| Crystal | Symmetry | Case | Functional | Remark | Result |
|---|---|---|---|---|---|
| YZr2Ta3Ga3 | Cmmm | - | ML-r2SCAN | - | shear modulus 63 GPa |
| Ba4TiZnSiTe6Ir | Amm2, orthorhombic | - | ML-r²SCAN+rVV10 | - | energy of formation -1.29 eV per atom |
| CsBH4 | P42/nmc | H vacancy | ML-r²SCAN with HSE06 band edges | further charges may be stable | transition level above valence band (+1/0) 3.47 eV |
| amorphous Zn36Ge33Sn31 oxide | - | - | ML-r2SCAN | a learned potential made the glass | static dielectric constant 12.2 |
| Sc3Ni2Ga7 | Cmmm | (010) surface | ML-r2SCAN | - | surface energy 1.27 J/m² |
| aluminum telluride Al7Te10 | R32, rhombohedral | - | ML-DD-RSH-CAM with spin-orbit coupling | - | estimated band gap 2.40 eV |
| a-Se-Si-Ti (13 at.% Si and 10 at.% Ti, balance Se) | - | - | ML-r2SCAN | a learned potential made the glass | static dielectric constant 8.7 |
| P63/mmc Pr(0001) on 6H SiC(0001)B | - | - | ML-r²SCAN+rVV10 with HSE06 band edges | this method failed a lab check; 4f levels left out | electron barrier 1.16 eV |